Rough figures, taken from calculations and perturbed at random.

For the hole barrier from the first layer into the second of the GaSb–InSb0.5625P0.4375 heterointerface on GaSb(001), approximate HSE06 with spin–orbit coupling yields 0.26 eV.
Using approximate HSE06 with spin–orbit coupling, we find that the hole barrier from the first layer into the second for the Al0.625In0.375P–Al0.375In0.625P heterointerface on GaAs(001) is about -0.06 eV.
Note on the NaNbO3–LaScO3 heterointerface on KNbO3(001): hole barrier from the first layer into the second with approximate dielectric-dependent hybrid with spin–orbit coupling is about 0.03 eV.
The approximate HSE06 with spin–orbit coupling prediction for the hole barrier from the first layer into the second of the Ga0.6875Al0.3125N–Ga0.875In0.125N heterointerface on Mg0.0625Zn0.9375O(0001) (remark: this method failed a lab check: barrier for holes) is -0.32 eV.
Based on approximate HSE06 with spin–orbit coupling, the hole barrier from the first layer into the second for the Al0.25In0.75P–In0.625Al0.1875Ga0.1875As0.1875P0.8125 heterointerface on In0.75Al0.25P(001) is estimated at -0.34 eV.
For the In0.3125Al0.6875As0.25P0.75–GaP0.1875As0.8125 heterointerface on GaAs(110), approximate HSE06 with spin–orbit coupling gives the hole barrier from the first layer into the second as about -0.50 eV.
The approximate HSE06 with spin–orbit coupling number for the hole barrier from the first layer into the second of the Ga0.1875Al0.8125P–Ga0.3125In0.6875P heterointerface on AlAs0.375P0.625(001) is about -0.7 eV.
When the BiScO3–CaTi0.5Zr0.5O3 heterointerface on BiScO3(001) is treated with approximate dielectric-dependent hybrid with spin–orbit coupling, the hole barrier from the first layer into the second is about 1.0 eV.
The approximate HSE06 with spin–orbit coupling prediction for the hole barrier from the first layer into the second of the Al0.375Ga0.625As0.25Sb0.75–In0.25Al0.75As0.25Sb0.75 heterointerface on InAs(001) is about 0.1 eV.
